Approximate values from a learned model for possibly hypothetical materials.

## Li(XeF2)3(AsF6) (space group P21)
ML-r²SCAN+rVV10 shifted to the HSE06 gap results
direct absorption onset at α = 10 μm⁻¹: 5.92 eV

## Ni3B/ZnO (000-1) stack
ML-r²SCAN with HSE06 band edges results
remark: this method failed a lab check
hole Schottky barrier: 2.48 eV

## La6CoSiIr2 (space group R3, #146)
ML-r2SCAN results
R at λ = 650 nm: 50.5 %

## intermetallic LaAg4 (space group I4/m, #87)
ML-r2SCAN results
universal anisotropy index A^U: 2.15

## zirconium iron antimonide ZrFe4Sb2 (space group Pnnm, #58)
ML-r2SCAN results
magnitude of the spin polarization at the Fermi level: 18.9 %

## Rb2SrHfZnF10 (space group P21)
ML-r²SCAN shifted to the HSE06 gap results
predicted onset–gap separation (E_onset − E_gap): 0.737 eV

## In0.1875Al0.125Ga0.6875As0.4375P0.5625/In0.625Al0.125Ga0.25P heterojunction on a (001) GaAs substrate
ML-HSE06 + SOC results
predicted band gap Eg of In0.625Al0.125Ga0.25P: 1.93 eV

## intermetallic PdPtZn6 (space group P4/mmm, #123)
ML-r2SCAN results
Im ε_inter at ħω = 1.25 eV: 8.3

## Mg(O2)F2 (space group P-1, #2)
ML-r²SCAN+rVV10 and r²SCAN results
conduction-band Fröhlich electron–phonon coupling constant: 9.2

## KCr(SeO4)2 (space group P-3)
ML-r²SCAN+U results
longitudinal wave speed cL: 4.09 km s⁻¹

## protactinium ruthenium germanide PaRuGe (space group P21/m, #11)
ML-r2SCAN results
product of electrical resistivity ρ and carrier mean free path λ: 25.7 ×10⁻¹⁶ Ω m²

## barium strontium zinc silicide BaSrZn2Si2 (space group P-3m1, #164)
ML-r2SCAN results
Im ε_inter at ħω = 1.5 eV: 18.0

## Ba3In2Sn2 (space group Immm)
ML-r2SCAN results
predicted band gap including spin-orbit coupling: 0.00 eV

## Ba2WBi6 (space group C2/m)
ML-r²SCAN+rVV10 results
Fermi velocity vF (rms): 4.16 ×10⁵ m/s

## actinium protactinium oxide Ac3PaO7 (space group Cmcm, #63), neutral Pa vacancy, Pa-rich
ML-r2SCAN results
change in net magnetic moment: 1.22 μB

## V5RhGe2 (space group P-4m2)
ML-r2SCAN results
Im ε_inter at ħω = 2 eV: 34.0